Predictions of a model fitted to DFT (not calculations).

We ran ML-r2SCANh on Ca₅Nb₄O₁₅ [P3̄c1] and found that its net magnetization is 0.000 μB per atom.

We ran ML-r2SCAN+rVV10 on FrK3Se2 [P-3m1] and found that its DOS effective mass m*_DOS (holes) is 6.5 m_e.

We ran ML-DFT (r2SCAN) on Sn₃Nb₃GeSi₂ [P6̄2m] and found that its interband part of Im ε(ω) at a photon energy of 0.75 eV is 37.9.

We ran ML-DFT (r2SCAN) on Gd₃Lu₁₃O₂₄ [C2] and found that its elastic stiffness constant C66 is 75.6 GPa.

We ran ML-DFT (r2SCAN) on V₄Zn₆Ni₄Pd [P4/nmm] and found that its rms Fermi velocity ⟨v_F²⟩^(1/2) is 2.99 ×10⁵ m/s.

When Ni₃Cu₄Zn [P4/mmm] is calculated with ML-DFT (r2SCAN), the SOC-corrected formation energy is -0.03 eV per atom.

We ran ML-DFT (r2SCAN) on MoAl [Pm-3m] and found that its energy of the lowest non-ferromagnetic order relative to the ferromagnetic state is 5 meV per magnetic atom.

We ran ML-DFT (r2SCAN) on a neutral O vacancy in ZnAlGaO4 [R3m] and found that its total magnetic moment difference (cell with one vacancy minus perfect cell) is -0.002 μ_B.

When YHf₂ZrV₄Ni₄ [C2/m] is calculated with ML-DFT (r2SCAN), the lowest bulk plasmon energy is 15.5 eV.

We ran ML-DFT (r2SCAN) on YGa₇N₈ [Cmmm] and found that its electron polaron binding energy is 40 meV.

When Cu₂Cd₅O₁₀ [P1̄] is calculated with ML-r2SCAN+U, the volume magnetization μ_0M is 0.005 T.

When CaCoNiP₂ [C2/m] is calculated with ML-DFT (r2SCAN), the sound velocity v_T (shear mode) is 3.84 km/s.